## Cu8Hf4Li7RbS2Se14 in #143
ML-r2SCAN meta-GGA results
shear elastic modulus: 23.1 GPa

## Ag2GeS2Te in #9
ML-r2SCAN meta-GGA results
ε_elec from r2SCAN: 9.3

## Cl6PdRu(010) in #12, from the bulk band edges
ML-HSE06 hybrid DFT results
VBM depth below vacuum: 7.49 eV

## tetragonal PbClF(001)/antiperovskite Na3OCl(100) heterointerface, coincidence cell 3
ML-r²SCAN+rVV10 with HSE06 band edges results
band offset VBM(PbClF) − VBM(Na3OCl): -1.08 eV

## AsGaMgO5 in #2, vacant arsenic site
ML-HSE06 hybrid DFT results
remark: further charges may be stable
(0/+) level relative to the valence band maximum: 2.14 eV

## TaSi gate electrode on a-HfO2
ML-r2SCAN meta-GGA results
remark: a learned potential made the glass; this method failed a lab check
metal gate effective work function: 3.96 eV

## dirubidium rhodizonate in #12
ML-r2SCAN meta-GGA results
estimated energy band gap: 1.06 eV

## LiMg2Ge4N7 in P21
ML-HSE06 hybrid DFT results
estimated energy band gap: 4.04 eV

## Al3CuMg(100) in #62
ML-r²SCAN+rVV10 results
specific surface energy: 1.19 J/m2

## As4Ba2Sn2Sr in #12
ML-r²SCAN+rVV10 results
formation energy: -0.93 eV/atom

## Be3La2N4 in #50
ML-r2SCAN meta-GGA results
formation energy: -1.35 eV/atom

## Cl6LiMgRb3 in #167
ML-r²SCAN+rVV10 results
hole effective mass mp*: 6.8 mₑ